Estimated by a model fitted to DFT

- cubic Fe(110)/cubic LaNi$_{2}$(100) stack: estimated r2SCAN+rVV10 work of separation W$_{sep}$ 3.23 J/m2
- cubic Cr(110)/trigonal Ni$_{2}$In$_{3}$(10$\bar{1}$0) stack: estimated r2SCAN+rVV10 work of separation W$_{sep}$ 3.18 J/m2
- hexagonal FeSn(0001)/cubic MgAg(111) stack: estimated r2SCAN+rVV10 work of separation W$_{sep}$ 2.1 J/m2
- orthorhombic BiTi$_{8}$O$_{7}$(010)/hexagonal TiB$_{2}$(0001) stack: estimated r2SCAN+rVV10 work of separation W$_{sep}$ 3.65 J/m2
- tetragonal Mo$_{5}$Ge$_{3}$(101)/trigonal BaMg$_{2}$Sb$_{2}$(0001) stack: estimated r2SCAN+rVV10 (remark: this method failed a lab check: work of separation) work of separation W$_{sep}$ 1.53 J/m2
- InSe(0001) (P6$_{3}$/mmc)/tetragonal NbO$_{2}$(100) stack: estimated r2SCAN+rVV10 work of separation W$_{sep}$ 0.3 J/m2
- cubic Li(100)/hexagonal Zr$_{3}$Al$_{3}$C$_{5}$(0001) stack: estimated r2SCAN+rVV10 work of separation W$_{sep}$ 1.77 J/m2
- orthorhombic Ca$_{2}$Si(100)/cubic TiPtSn(110) stack: estimated r2SCAN+rVV10 work of separation W$_{sep}$ 1.61 J/m2
- P42/mnm GeO2(101) on R-3m SnSb2Te4(0001): estimated r2SCAN+rVV10 work of separation W$_{sep}$ 0.29 J/m2
- tetragonal CuBS$_{2}$(103)/orthorhombic BiNbO$_{4}$(010) stack: estimated r2SCAN+rVV10 work of separation W$_{sep}$ 0.32 J/m2
- Pm-3m NbO(110) on Fm-3m Pd(111): estimated r2SCAN+rVV10 work of separation W$_{sep}$ 2.9 J/m2
- P6/mmm YB2(10-11) on Im-3m Nb(100): estimated r2SCAN+rVV10 work of separation W$_{sep}$ 3.52 J/m2